BaFe2Ge2 in Fddd, (111) surface; ML-DFT (r2SCAN); work function 2.9 eV
Pb (111) bonded to TaN-terminated ε-TaN-structured TaN (11−21); ML-r2SCAN+rVV10 (remark: this method failed a lab check); work of separation 1.5 J m-2